Properties predicted by machine learning for possibly hypothetical materials (not simulated directly).

## CeMoO5 in No. 15
ML-r2SCAN shifted to the HSE06 gap results
birefringence (λ = 589 nm): 0.230

## CsRb2CdBr5 in No. 140
ML-r2SCAN+rVV10 shifted to the HSE06 gap results
birefringence (λ = 589 nm): 0.0178

## Na9Np3Sb3P2O26 in No. 1
ML-r2SCAN shifted to the HSE06 gap results
birefringence (λ = 589 nm): 0.056

## KMg2H2RhF10 in No. 74
ML-r2SCAN shifted to the HSE06 gap results
birefringence (λ = 589 nm): 0.037

## C21H16FI in No. 2
ML-r2SCAN+rVV10 shifted to the HSE06 gap results
birefringence (λ = 589 nm): 0.43

## K5Tl3In4Ag6Se16 in I-4m2
ML-r2SCAN+rVV10 shifted to the HSE06 gap results
birefringence (λ = 589 nm): 0.30

## Na2Pu3MnAg6I18 in No. 148
ML-r2SCAN+rVV10 shifted to the HSE06 gap results
birefringence (λ = 589 nm): 0.052

## K2MoBr5F in No. 5
ML-r2SCAN+U+rVV10 shifted to the HSE06 gap results
birefringence (λ = 589 nm): 0.40